Mg3CdSb4 (P21, monoclinic) by ML-r2SCAN+rVV10 => upper limit of the phonon spectrum 269 cm⁻¹
Sr3Ca2Mg10Ga10N20 (P-1) by ML-DFT-r2SCAN => upper limit of the phonon spectrum 746 cm⁻¹
NbCoB (Pmmn, orthorhombic) by ML-DFT-r2SCAN => upper limit of the phonon spectrum 648 cm⁻¹
Sr2VO4 (I4/mmm, tetragonal) by ML-r2SCAN+U => upper limit of the phonon spectrum 754 cm⁻¹
Ba2FeWO6 (I4/mmm, tetragonal) by ML-r2SCAN+U => upper limit of the phonon spectrum 797 cm⁻¹
ScCrN2 (R-3m) by ML-DFT-r2SCAN => upper limit of the phonon spectrum 690 cm⁻¹
BGeTe3 (P-31m, trigonal) by ML-r2SCAN+rVV10 => upper limit of the phonon spectrum 705 cm⁻¹
Sm2O2(CO3) (Pbcn, orthorhombic) by ML-DFT-r2SCAN => upper limit of the phonon spectrum 1656 cm⁻¹
Sr5Nb4O15 (P-3c1, trigonal) by ML-DFT-r2SCAN => upper limit of the phonon spectrum 874 cm⁻¹
BeMn2F6 (R-3, rhombohedral) by ML-r2SCAN+U => upper limit of the phonon spectrum 869 cm⁻¹
PtAs2S6 (C2, monoclinic) by ML-r2SCAN+rVV10 => upper limit of the phonon spectrum 428 cm⁻¹
CsGaH2AsO4F3 (C2/c, monoclinic) by ML-DFT-r2SCAN => upper limit of the phonon spectrum 3417 cm⁻¹